amorphous Zn70Si22Y8 oxide was studied in ML-DFT (r2SCAN) (remark: a learned potential made the glass), where its static dielectric constant equals 11.

Within ML-DFT (r2SCAN), non-crystalline Si-La-O-N (cation ratio Si:La = 59:41, N/(N+O) = 0.5) (remark: a learned potential made the glass) is found to have a static dielectric constant of 16.

a-(ZnO)₀.₇₉₅(Ga₂O₃)₀.₁₁₄(In₂O₃)₀.₀₉ was studied in ML-DFT (r2SCAN) (remark: a learned potential made the glass), where its static dielectric constant equals 13.

Within ML-DFT (r2SCAN), a-(SiO₂)₀.₇₉₅(K₂O)₀.₁₀₈(Na₂O)₀.₀₉₆ (remark: a learned potential made the glass) is found to have a static dielectric constant of 5.5.

Within ML-DFT (r2SCAN), amorphous Mg60Zn21Ga19 oxide (remark: a learned potential made the glass) is found to have a static dielectric constant of 11.

Within ML-DFT (r2SCAN), a-(La₂O₃)₀.₃₄₃(SiO₂)₀.₆₀₁(Al₂O₃)₀.₀₅₆ (remark: a learned potential made the glass) is found to have a static dielectric constant of 14.

Within ML-DFT (r2SCAN), a-Nb₀.₃₅B₀.₂₉Zr₀.₂₈Ca₀.₀₈O₁.₂₇₇N₀.₄₄₉ (remark: a learned potential made the glass) is found to have a static dielectric constant of 20.

Within ML-DFT (r2SCAN), a-(Ga₂O₃)₀.₂₆₇(ZnO)₀.₅₂(WO₃)₀.₁₄₇(Ta₂O₅)₀.₀₆₇ (remark: a learned potential made the glass) is found to have a static dielectric constant of 13.

Within ML-DFT (r2SCAN), a-(B₂O₃)₀.₂₈₉(SiO₂)₀.₅₁₉(Al₂O₃)₀.₁₉₃ (remark: a learned potential made the glass) is found to have a static dielectric constant of 4.4.

amorphous Sc54B46 oxide was studied in ML-DFT (r2SCAN) (remark: a learned potential made the glass), where its static dielectric constant equals 12.

Within ML-DFT (r2SCAN), a-(Al₂O₃)₀.₈₄(La₂O₃)₀.₁₆ (remark: a learned potential made the glass) is found to have a static dielectric constant of 11.

Within ML-DFT (r2SCAN), a-Al₀.₅₆W₀.₃₈Si₀.₀₆O₁.₈N₀.₂ (remark: a learned potential made the glass) is found to have a static dielectric constant of 9.

a-Ba₂₁Ge₂₃Se₅₆ was studied in ML-DFT (r2SCAN) (remark: a learned potential made the glass), where its static dielectric constant equals 14.

Within ML-DFT (r2SCAN), non-crystalline SiBiHfOx (Si:Bi:Hf = 44:33:23) (remark: a learned potential made the glass) is found to have a static dielectric constant of 13.

Within ML-DFT (r2SCAN), a-(ZnO)₀.₆₇₅(B₂O₃)₀.₃₂₅ (remark: a learned potential made the glass) is found to have a static dielectric constant of 8.

Within ML-DFT (r2SCAN), amorphous Y85Ta15 oxynitride with 59% N (remark: a learned potential made the glass) is found to have a static dielectric constant of 22.